Estimates from a network trained on simulations for known or invented materials (not first-principles results):

crystal & method & remark & predicted band gap energy by the Tauc method [eV] \\
\hline
a-Hf0.58Zn0.17Ti0.14La0.11O1.77 & ML-r2SCAN with HSE06's shift & a learned potential made the glass; this method failed a lab check & 4.43 \\